Formula  Method  Remark  Predicted optical band gap (Tauc) [eV]
a-Si18.2La18.2O63.6  ML-r2SCAN with HSE06's shift  a learned potential made the glass; this method failed a lab check  6.23
a-SiSbTeS (atomic ratio Si:Sb:Te:S = 15:5:12:68)  ML-r2SCAN with HSE06's shift  a learned potential made the glass; this method failed a lab check  1.49
amorphous Se43Si24Ga15Te18  ML-r2SCAN with HSE06's shift  a learned potential made the glass; this method failed a lab check  1.62
a-GeAsSe (atomic ratio Ge:As:Se = 15:19:66)  ML-r2SCAN with HSE06's shift  a learned potential made the glass; this method failed a lab check  1.73